We used a machine-learned model to estimate what the named method would give for every value below; these are not calculations or measurements. Some random noise has been added.

Property: pair binding energy; system: the first-neighbour pair formed by Sb on the Si sublattice and a vacant Ge site in SiGe (F-43m) (remark: all defects neutral); ML-estimated HSE06 value: about 1.70 eV.
Checked the ML-estimated HSE06 capture energy (drop in energy on adding one neutral interstitial to the neutral cluster) for the complex formed when an extra Li atom between lattice sites joins the dopant-decorated vacancy AlV in silicon and got 1.4 eV.
For Rh(001) deposited over C at a coverage of 0.17 ML on orthorhombic perovskite-type CaTiO3(100) (remark: not checked against measurements), the relaxed separation energy per unit area expected from ML-estimated r2SCAN is about 0.8 J/m2.
With ML-estimated r2SCAN, the interfacial dopant segregation energy for an interstitial Cr atom at the Si(111) face beneath a layer of Re (hcp) (remark: an idealized interface) is about -2.23 eV.
When a pair of adjacent defects in zinc-blende ZnS comprising Si on the Zn sublattice and a single Hf atom replacing Zn is treated with ML-estimated HSE06, the binding energy (drop in energy from two distant neutral defects to one neutral pair) is about 1.2 eV.
In ML-estimated r2SCAN+rVV10, the relaxed work of adhesion associated with TiN(001) on SrF2(110) (fluorite structure) with 7.8e14 atoms/cm² of P where the two meet (remark: this method failed a lab check: a work of adhesion's change between two substrates) is about 0.42 J/m2.
Evaluating the work of separation (relaxed, with the impurity staying on whichever surface gives the lower energy) for the Sb(0001)/LaPO4(010) (monazite structure) interface after the addition of H at 5.4 atoms per nm² (remark: not checked against measurements) with ML-estimated r2SCAN gives 0.1 J/m².
